These calculated values have been blurred a little, so none is exact.

What does approximate r2SCAN+rVV10 with HSE06 band edges give for the electron barrier from Si into Sr2Sn of a Sr2Sn(001)/Si(100) junction? about -0.2 eV.
Approximate r2SCAN+rVV10 with HSE06 band edges puts the hole barrier from GeO2 into ZnSe2 for P42/mnm GeO2(100) on Pa-3 ZnSe2(100) at -2.75 eV.
Density functional theory with approximate r2SCAN with HSE06 band edges puts the n-type barrier height for AgZn on β-Ga2O3(001) (remark: this method failed its lab check) at 0.43 eV.
For the dopant segregation energy referenced to the bulk of Sb for Si in the film (site 5, with 6 Ti and 2 Si as neighbours) at a contact of amorphous Ti0.50Si0.50 on Si, sample 23, approximate r2SCAN (VASP, relaxed) yields -0.37 eV.
In approximate r2SCAN, the upper limit of the migration energy for three-dimensional diffusion associated with Ge migration by the interstitial mechanism in InGaAs2 (P-4m2, ordered zinc-blende, charge +2) is 1.07 eV.
This section concerns O hopping between interstitial positions in fluorite-type CoSi2 (Fm-3m, cubic), whose 3D migration barrier in approximate r2SCAN is 1.56 eV.
The approximate r2SCAN number for the ΔE_seg (In0.5Ga0.5P bulk → interface) of Cu as an interstitial at the interface of In0.5Al0.5P on In0.5Ga0.5P(001) (0.78×10¹⁴ per cm²) is about -0.14 eV.
The approximate r2SCAN number for the unrelaxed Wad of crystalline W3VN4/a-HfO2, interfacial oxygen 2 nm⁻² (remark: a learned potential made the glass) is 2.89 J/m^2.
For AlSb/In0.5Ga0.5As0.5Sb0.5 grown on InAs(001), the electron barrier from AlSb into In0.5Ga0.5As0.5Sb0.5 expected from approximate HSE06+SOC is about -0.98 eV.
For interstitial H at the Si0.5Ge0.5/Si(001) interface (0.84×10¹⁴ cm⁻²) (remark: the alloy is an ordered stand-in), the approximate r2SCAN segregation energy from bulk Si is about -0.1 eV.
Here the ΔE_seg (Si0.5Ge0.5 bulk → interface) for interstitial Cu at the Si0.5Ge0.5/Si(001) interface (1.69×10¹⁴ cm⁻²) (remark: another sort of site lies lower; the alloy is an ordered stand-in) is given by approximate HSE06 as -0.2 eV.
For the hole barrier from GaAs0.9375Sb0.0625 into AlAs0.6875Sb0.3125 for GaAs1−xSbx (x = 0.0625)/AlAs1−xSbx (x = 0.3125) grown on AlAs0.6875Sb0.3125(001), the approximate HSE06+SOC value is about 0.43 eV.
The unrelaxed Wad obtained with approximate r2SCAN for crystalline TaV/a-HfO2, interfacial oxygen 4.5 nm⁻² (remark: a learned potential made the glass) is 4.10 J/m^2.
Checked the approximate r2SCAN (VASP, relaxed, force limit: 0.01) shift in the Schottky barrier for electrons for Al substituting for Ge in plane 5 (site 3, 3 Ge and 1 Si neighbors) at the a-Ti0.50(Si,Ge)0.50/Si0.5Ge0.5 interface, sample 9 and got about 0.94 eV.
If you need the electron barrier from Mo0.25W0.75Te2 into SnSe2 for the 2D heterostructure SnSe2/MoxW1−xTe2 (x = 0.25) (remark: unreliable, as it has next to no gap), approximate r2SCAN+rVV10 with HSE06 band edges gives -0.92 eV.
With approximate r2SCAN, the energy of the lowest-lying structure found with net charge +1 and pair distance 4.28 Å, referenced to the closest pair for the complex formed by a F substitutional on O and a Ga substitutional on Al in θ-Al2O3 (C2/m, monoclinic) is about -0.15 eV.
Property: transition level ε(2-/-) measured from the VBM; system: the complex formed by a Cl substitutional on O and H in an interstitial position in cuprite Cu2O; approximate HSE06 value: about 1.63 eV.
